# Approximate values from a learned model for real and hypothetical materials (not first-principles results)

According to ML-r2SCAN, orthorhombic intermetallic Sc$_{2}$Zr$_{5}$In in Amm2, #38 has a K$_{0}$ of 82 GPa. At the ML-PBEsol level, tetragonal barium palladium selenide (Ba$_{5}$Pd$_{4}$Se) in P4$_{2}$/mmc, #131 shows a K$_{0}$ of 38.4 GPa. At the ML-r2SCAN level, tetragonal intermetallic Y$_{2}$NbPd$_{9}$ in P4/mmm, #123 shows a K$_{0}$ of 159 GPa. At the ML-r2SCAN+rVV10 level, monoclinic C$_{5}$H$_{5}$NS in P2$_{1}$/c, #14 shows a K$_{0}$ of 12.1 GPa. According to ML-r2SCAN+U, tetragonal thallium tungsten fluoride (Tl$_{2}$WF$_{6}$) in I4/mmm, #139 has a K$_{0}$ of 28.3 GPa. According to ML-r2SCAN, Sc8Zn12Pt5Rh15 in R-3m has a K$_{0}$ of 168 GPa. According to ML-r2SCAN+rVV10, orthorhombic Y$_{2}$ZnAs$_{2}$Se in Pnma, #62 has a K$_{0}$ of 77 GPa. At the ML-r2SCAN level, orthorhombic niobium beryllium silicide (Nb$_{2}$BeSi$_{3}$) in Amm2, #38 shows a K$_{0}$ of 176 GPa. According to ML-r2SCAN, hexagonal intermetallic Ni$_{6}$ZnAl in P-6m2, #187 has a K$_{0}$ of 196 GPa. At the ML-r2SCAN+rVV10 level, rhombohedral francium tin iodide (Fr$_{6}$SnI$_{8}$) in R-3, #148 shows a K$_{0}$ of 11.6 GPa. At the ML-r2SCAN+U level, monoclinic scandium molybdenum oxide (Sc$_{2}$MoO$_{5}$) in C2/m, #12 shows a K$_{0}$ of 184 GPa. According to ML-r2SCAN, K3SrBe3TlN4 in P4/mmm has a K$_{0}$ of 43.0 GPa.